Estimates, from a fitted model

# ML-estimated lattice constant a [Å]; ML-estimated bulk modulus [GPa]
Fe22.2Mn0.8B6 [Fm-3m, no. 225] is 10.61 193
Rb4Hf5O12 [P-3m1] is 4.874 119
Ca4Nb2O9 [P-3c1, no. 165] is 5.589 125
Eu3Ga12Rh4 [P63/mmc, no. 194] is 7.97 97
TmCo4Ga [P6/mmm, no. 191] is 5.010 143
In1.014Ni0.2436Pd0.5684Au0.172 [Pm-3m, no. 221] is 4.995 112
Cs2NaIrC6O6 [Fm-3m, no. 225] is 10.88 33.7
ZrAg2I6O18 [R-3, no. 148] is 10.39 35.4
Cs2HgS2 [I4/mmm] is 5.374 15.8
Mn0.34Co0.66NiGe [P63/mmc, no. 194] is 4.187 159
Zr2GeC [P63/mmc, no. 194] is 3.324 167
Ce2Hf2O7 [Fm-3m, no. 225] is 7.95 177
Al0.99In0.01 [I41/amd, no. 141] is 4.565 76
NdSiAu [P-62m, no. 189] is 4.423 101
KFeBrO [P4/nmm, no. 129] is 4.199 30.6
Ba2Ca2As2O [I4/mmm, no. 139] is 4.690 49.9
Al3Te2 [P-3m1, no. 164] is 4.931 34.5
LaCuSi3 [I4mm, no. 107] is 4.272 100
K4Na2AlClO4 [P4/nmm] is 7.49 38.5
Eu3Ge3P2O12 [Ia-3d] is 10.25 83
Cu3As0.34Sb0.66S4 [I-42m] is 5.472 75
Li2FeO2Cl [Fm-3m, no. 225] is 4.700 57
LuPtGe4 [F-43m, no. 216] is 7.61 118
MgFeGe [P4/nmm, no. 129] is 4.031 85
ErCaSb [F-43m, no. 216] is 5.502 52
Ti0.26Hf0.3626La0.0074Zr0.37NiSn [F-43m] is 6.211 125
Mo0.5Co0.5 [P63/mmc, no. 194] is 3.367 246
P3Ge4 [R-3m, no. 166] is 5.090 56
BaSc2CdS5 [I4/mcm, no. 140] is 8.52 65
Ti0.9In0.1 [Im-3m, no. 229] is 8.90 103
La2BS14 [P42/mnm] is 11.40 25.5
Ti2FeIr [Pm-3m, no. 221] is 3.762 204